Estimates, from a fitted model

# ML-estimated Young's modulus [gigapascals]; ML-estimated characteristic Debye temperature [K]; ML-estimated melting point [K]
Ta0.5346Al0.0054Co0.37Sn0.09 is 246 308 1903
KCuB3O6 is 70 425 1204
Tm10BaO15 is 182 390 2492
BaGeAs2 is 52 214 1273
FeIO is 49.2 211 1122
CsAlC2 is 46.1 242 1311
Sr3LaRh2O9 is 123 373 1802
Si2As1.8N0.2O is 63 319 1252
Al5CoNi4 is 203 513 1734
EuY2O4 is 165 420 2321
SrIn3 is 54 191 1018
Pt0.79Rh0.21 is 203 261 1828
Pt6Fe7 is 236 314 1785
LiMnS2 is 71 361 1263
Ir0.51Zr0.49C is 300 461 2207
Rb2BaSi is 15.2 131 883